# A fitted model's guesses for possibly hypothetical materials (not simulated directly)

Within ML-r2SCAN with HSE06 band edges, C on N's site in C5H4O2N2 (P21) (in the growth that favours it most) (remark: further charges may be stable) is found to have a formation energy with Fermi level in mid gap of 1.6 eV.
Within ML-r²SCAN, cubic Rh-In compound RhIn2 (No. 225) is found to have a plasma frequency of 7.1 eV.